Predictions of a model fitted to DFT

monoclinic Mn4MoTe5 (space group Cm) by ML-r2SCAN => estimated band gap 0.0 eV